formula & space group & method & remark & maximum zone-center phonon frequency (no LO-TO splitting) [1/cm] \\
\hline
Pt2Hf & Cmcm, no. 63 & ML-r2SCAN & without LO-TO splitting & 181 \\
RbTeF5 & Pnma, no. 62 & ML-r2SCAN & without LO-TO splitting & 612 \\
In7Cr7V2TiCl27 & I-4m2, no. 119 & ML-r²SCAN+U+rVV10 & without LO-TO splitting & 353 \\
Mo7FeLi21N22 & P-1, no. 2 & ML-r2SCAN & without LO-TO splitting & 945 \\
Cr4In2Xe3F23 & Cm & ML-r²SCAN+U & without LO-TO splitting & 669 \\
SnMgSr & Pnma, no. 62 & ML-r2SCAN & without LO-TO splitting & 230 \\
PdCoCa2N & P4/mmm, no. 123 & ML-r2SCAN & without LO-TO splitting & 591 \\
TaS3 (tantalum trisulphide) & C2/m, no. 12 & ML-r²SCAN+rVV10 & without LO-TO splitting & 498 \\
Ag8Zn7Al7F45 & P42/mmc, no. 131 & ML-r2SCAN & without LO-TO splitting & 681 \\
AlOsNbMg & F-43m, no. 216 & ML-r2SCAN & without LO-TO splitting & 365 \\
SnPd2MgO6 & P-4, no. 81 & ML-r2SCAN & without LO-TO splitting & 647 \\
Sc5SiMg4 & I4/m, no. 87 & ML-r2SCAN & without LO-TO splitting & 305 \\
Ni5HfB2 & Immm, no. 71 & ML-r2SCAN & without LO-TO splitting & 634 \\
SnCo4F16 & C2221, no. 20 & ML-r²SCAN+U & without LO-TO splitting & 681 \\
Sc2ZnGeO6 & P-1, no. 2 & ML-r²SCAN+U & without LO-TO splitting & 763 \\
Sc2Zr3S2O7 & P21/c, no. 14 & ML-r2SCAN & without LO-TO splitting & 730 \\
Zn2SrTeO6 & R3, no. 146 & ML-r2SCAN & without LO-TO splitting & 707 \\
Al4Zn4S3N4O & R3m & ML-HSEsol & without LO-TO splitting & 782 \\
Mg4NbGeI7 & C2/m & ML-r²SCAN+rVV10 & without LO-TO splitting & 292 \\
AsIrO & P213 & ML-r2SCAN & without LO-TO splitting & 514 \\
Cr3Fe4Co6O24 & P-1 & ML-r²SCAN+U & without LO-TO splitting & 855 \\
W3MoO4S4 & P3m1 & ML-r²SCAN+rVV10 & without LO-TO splitting & 659 \\
Al2SrAsPO7 & P-1, no. 2 & ML-r2SCAN & without LO-TO splitting & 1122 \\
Rh2MgO4 & Fd-3m, no. 227 & ML-r²SCAN+U & without LO-TO splitting & 629 \\